{"formula": "melt-quenched amorphous Fe-B-Zr (28 at.% B and 12 at.% Zr, balance Fe)", "xc": "ML-DFT (r2SCAN)", "remark": "a learned potential made the glass", "density ρ [g cm⁻³]": 7.03}
{"formula": "Ac₂CaTe₆Zr", "sg": "P2₁/c, no. 14", "xc": "ML-r²SCAN+rVV10", "mh* [m_e]": 0.55}
{"formula": "Ba₂GaS₅Sb", "sg": "Pnma, no. 62", "xc": "ML-DFT (r2SCAN)", "isotropic average of the lattice thermal conductivity tensor at 300 K without isotopic disorder (phonon Boltzmann equation, r2SCAN meta-GGA) [W/mK]": 1.33}
{"formula": "glassy aluminum magnesium lanthanum oxide (Al₀.₅₈Mg₀.₃₃La₀.₀₉O₁.₃₃₅)", "xc": "ML-DFT (r2SCAN)", "remark": "a learned potential made the glass", "static dielectric constant ε0": 10.5}
{"formula": "glassy Si₂₁B₉.₉La₇.₃O₄₉.₄N₁₂.₃", "xc": "ML-DFT (r2SCAN)", "remark": "a learned potential made the glass", "static dielectric constant ε0": 8.3}
{"formula": "Ni6GeO8", "sg": "Cmcm", "case": "(120) surface", "xc": "ML-DFT (r2SCAN)", "surface energy per unit area [J m-2]": 1.30}
{"formula": "MoS₈Ta₄", "sg": "P3̄m1, no. 164", "xc": "ML-r²SCAN+rVV10", "predicted bandgap energy [eV]": 0.00}
{"formula": "InGa3N4", "sg": "Cm", "case": "V on Ga's site", "xc": "an ML model of the study of a defect (r²SCAN, against HSE06's band edges)", "remark": "further charges may be stable", "defect formation energy at mid-gap under the most favorable growth conditions [eV]": 0.13}